Estimates, from a fitted model

# ML-estimated bandgap [eV]; ML-estimated linear thermal expansion coefficient [10⁻⁶/K]
EuHgGeS₄: 2.35, 12.0
Li₂ZnSiSe₄: 3.08, 11.7
terbium bismuth tin sulfide Tb₁.₉₈Bi₀.₀₂SnS₅: 1.53, 12.9
cadmium mercury telluride CdHgTe₂: 0.38, 4.2
Ba₂Cd₀.₁₅Zn₀.₀₅B₂S₅.₂: 3.41, 15.3
zinc zirconium selenide ZnZrSe₃ [R-3]: 1.33, 11.7
Mo0.3W0.7S2: 2.05, 7.1
Ho2Cd5SiS10: 2.62, 10.1
calcium bismuth iron selenide CaBi₁.₂₅Fe₀.₇₅Se₄: 0.66, 14.2
KCdBrO: 3.44, 22.1
Cs2AgBi0.22Sb0.78Br6 [Fm-3m]: 2.13, 25.8
potassium nickel copper sulfide K₂NiCu₂S₄: 0.93, 26.0
SnSeO: 1.49, 10.3
potassium rubidium chloride K₀.₁Rb₀.₉Cl: 8.10, 38.7
Ca-Y-Bi compound Ca₃.₆Y₀.₄Bi₃: 0.43, 17.1
SrTbCuSe3: 2.01, 14.7
CaOsSO₂: 0.32, 10.3
FeK₂S₈Si₃: 2.48, 16.1
HfS₁.₅Te₀.₅ [P-3m1]: 1.06, 11.6
LiGa0.4Sb0.6O2: 3.66, 13.6
NaTaO7S2: 4.24, 19.2
europium gallium iodide EuGa₂I₈: 2.65, 22.6
potassium sodium chloride KNaCl₂: 8.27, 38.2
Na4NiW3O12: 3.14, 14.8